Tl3As5O14 [No. 157] by ML-r2SCAN shifted to the HSE06 gap => Δn at 589 nm 0.029
CuSiO3 [Pbca] by ML-r2SCAN+U shifted to the HSE06 gap => Δn at 589 nm 0.119
AgMg2WO6 [No. 14] by ML-r2SCAN shifted to the HSE06 gap => Δn at 589 nm 1.10
C4H16Cl6As2Sn [No. 58] by ML-r2SCAN+rVV10 shifted to the HSE06 gap => Δn at 589 nm 0.038